Surrogate-model predictions

ruthenium(0001) deposited on LaRh2(100)
functional: ML-r²SCAN+rVV10
ideal work of separation: 3.6 J m-2

MgRh2O4(110) deposited on tetragonal germanium dioxide (100)
functional: ML-r²SCAN+rVV10
ideal work of separation: 1.5 J m-2

titanium trialuminide (001) deposited on CuRhO2(01-12)
functional: ML-r²SCAN+rVV10
remark: this method failed a lab check: work of separation
ideal work of separation: 3.4 J m-2

Zr3O(0001) deposited on yttrium diboride (11-20)
functional: ML-r²SCAN+rVV10
ideal work of separation: 3.4 J m-2

magnesium dititanate (110) deposited on magnesium cyanamide (01-12)
functional: ML-r²SCAN+rVV10
ideal work of separation: 1.4 J m-2

terbium(10-11) deposited on yttrium dihydride (111)
functional: ML-r²SCAN+rVV10
ideal work of separation: 1.8 J m-2

lanthanum gallate (120) (orthorhombic perovskite structure)/titanium nitride (001) interface
functional: ML-r²SCAN+rVV10
remark: this method failed a lab check: a work of adhesion's change between two substrates
ideal work of separation: 1.2 J m-2

YPt3(110) deposited on tantalum(100)
functional: ML-r²SCAN+rVV10
ideal work of separation: 5.5 J m-2

Pd2B(110) deposited on ScPt(110)
functional: ML-r²SCAN+rVV10
ideal work of separation: 2.6 J m-2

titanium digermanide (111) deposited on CaTi2O4(010)
functional: ML-r²SCAN+rVV10
ideal work of separation: 1.6 J m-2

nickel monoaluminide (110) deposited on VIr3(110)
functional: ML-r²SCAN+rVV10
ideal work of separation: 4.2 J m-2

silver(111) deposited on palladium monotelluride (0001)
functional: ML-r²SCAN+rVV10
ideal work of separation: 1.9 J m-2